| crystal | space group | case | functional | remark | result |
|---|---|---|---|---|---|
| AlAs₁₋ₓSbₓ (x = 0.625)/AlAs₁₋ₓPₓ (x = 0.5) on InAs₀.₃₁₂₅P₀.₆₈₇₅(001) | - | - | ML-HSE06 + SOC | this method failed a lab check | ΔE_c (second layer relative to the first layer) -0.57 eV |
| fluorite-type BaF₂ (110)/V (110) interface | - | - | ML-r2SCAN+rVV10 with HSE06 band edges | - | φ_Bn 2.16 eV |
| zircon-type YVO₄ (100)/Mg (0001) interface | - | - | ML-r2SCAN+rVV10 with HSE06 band edges | - | φ_Bn 0.19 eV |
| cadmium sulfide (CdS) | Fm3̄m | Li-on-Cd substitution (LiCd) | ML-r2SCAN with HSE06 band edges | further charges may be stable | (0/+1) thermodynamic transition level above the valence band edge 0.22 eV |
| Y5Ge3 on β-Ga2O3(010) | - | - | ML-r2SCAN with HSE06 band edges | this method failed a lab check | φ_Bn 0.09 eV |
| amorphous Te-Si-As (31 at.% Si and 11 at.% As, balance Te) | - | - | ML-r2SCAN+rVV10 | a learned potential made the glass | E_form 0.04 eV per atom |
| MnPd | Pm-3m | Mn and Pd on each other's sites, charge: 0 | ML-DFT (r2SCAN) | - | defect formation energy E_form of a closely spaced antisite pair 1.34 eV |
| Sr₃GeO (010) on a SiGe (110) substrate | - | - | ML-r2SCAN+rVV10 with HSE06 band edges | - | ΔE_v (film relative to the substrate) 0.21 eV |
| BaI₄Zn | P2₁/c | - | ML-r2SCAN+rVV10 | - | electron effective mass 0.81 m₀ |
| F₆NiPt (011̄2) surface | R3̄ | from the bulk band edges | ML-hybrid DFT (HSE06) | - | IP 10.05 eV |
| FeGa₈O₂₈Si₇ | P1 | - | ML-DFT (r2SCAN) | - | static dielectric constant κ 9.1 |
| CaMg₄S₅ | P4/n | - | ML-DFT (r2SCAN) | - | bulk elastic modulus 67 GPa |